ML estimates for known or invented materials (not calculations).

We ran ML-r²SCAN on CaSc2CBi [P4/nmm] and found that its interband imaginary permittivity ε″ at 0.75 eV is 12.0.

We ran ML-r²SCAN on LaF2Pt2 [I4/mmm] and found that its interband imaginary permittivity ε″ at 0.75 eV is 3.35.